Machine-learning estimates, not calculations

HfO₂ in Pca2₁, #29, nearest-neighbor W(Hf)–Nb(Hf) pair | ML-predicted DFT-HSE06 (remark: shallow levels aren't counted) | (0/1-) thermodynamic transition level above the valence band edge 4.48 eV
4H-SiC, nearest-neighbor Nᵢ–Be(Si) pair | ML-DFT-HSE06 (remark: shallow levels aren't counted) | (1-/2-) thermodynamic transition level above the valence band edge 2.58 eV